Neural-network predictions (not first-principles results):

With ML-r2SCAN+U, we obtain for MoScF6 in R-3, No. 148 a distance to the next valence band of its spin of 0.007 eV.

With ML-r²SCAN, we obtain for In4Zr3Hf9Sr6N16 in P-3m1, No. 164 an elastic constant (C33) of 208 GPa.

With ML-r2SCAN+rVV10, we obtain for NaHoS2(0001) [R-3m] on top of BaSe(100) [Fm-3m] a shortest distance across of 2.79 Å.

With ML-HSE06 + SOC, we obtain for the interface of In0.4375Ga0.5625P with Al0.3125Ga0.6875As, strained to Ge (001) a predicted first layer's gap of 1.88 eV.

With ML-r2SCAN+rVV10, we obtain for YCsSiS4 in P212121, No. 19 (at 300 K) a median speed (heat carriers) of 1.81 km/s.

With ML-r2SCAN+U, we obtain for CoMnCa2C5F5 in P4/nmm, No. 129 a highest longitudinal phonon frequency at gamma of 1784 cm-1.

With ML-r²SCAN, we obtain for La2CuS4 in I-4, No. 82 a vibrational free energy (298 K) of -24 meV/atom.

Calculations on SnCuAg2Se3Te in Cm, No. 8 with ML-r2SCAN+rVV10 yield a transverse sound speed of 1.39 km/s.

With ML-r2SCAN+rVV10, we obtain for Sn4Sc7NdTe4 in R-3m, No. 166 a cohesive energy of 4.71 eV/atom.

With ML-r²SCAN, we obtain for Cr2NbB4 in Immm, No. 71 a lowest plasma frequency of 2.57 eV.

With ML-DD-r2SCANH with spin-orbit coupling, we obtain for LaCu2TlS4 in Ama2, No. 40 an excess of the least direct gap over the band gap by DD-r2SCANH of 0.022 eV.

With ML-r²SCAN, we obtain for SnAgMg14 in P-6m2, No. 187 an interband ε2 (5 eV) of 0.799.

Calculations on BaPdSb2In in Imm2 with ML-r²SCAN yield an interband ε2 (0.75 eV) of 31.5.

With ML-r²SCAN, we obtain for K2HgSnSe4 in I-42m a hole Frohlich coupling of 2.27.

Calculations on Ba2AsO4Cl in Pbcm, No. 57 (at 300 K) with ML-r²SCAN yield a four phonon percent of heat carrying phonons scattering of 11.2.

Calculations on Sc3LaSe6 in P21/m, No. 11 (at 300 K) with ML-r2SCAN+rVV10 yield a lattice thermal conductivity (c) of 1.99 W/(m K).

Calculations on Ag(111) deposited on W5Si3(101) with ML-r2SCAN+rVV10 (remark: this method failed a lab check) yield a contact angle of 14 degrees.

With ML-r²SCAN, we obtain for Ca2SrBa8 in C2/m, No. 12 a resistivity times mean free path along best axis of 53.1 ×10⁻¹⁶ Ω m².

With ML-r²SCAN, we obtain for ThCaLi2S4 in P2/m, No. 10 a strongest infrared line of 182 cm-1.

Calculations on CaMgTi3In4 in P-6m2 with ML-r²SCAN yield an interband ε2 (1.5 eV) of 25.9.

Calculations on Ir7Ti4Ge6 in Im-3m, No. 229 with ML-r²SCAN yield an interband ε2 (1 eV) of 12.7.

With ML-r²SCAN, we obtain for Ca25Sr7O32 in R-3m, No. 166 a Young's modulus of 178 GPa.

With ML-r²SCAN, we obtain for Sc2W3O12 in Ia-3d a gap slope with pressure of 36 meV/GPa.

With ML-r2SCAN+U, we obtain for RuCoMgO6 in P-31c, No. 163 a magnetisation of 0.120 T.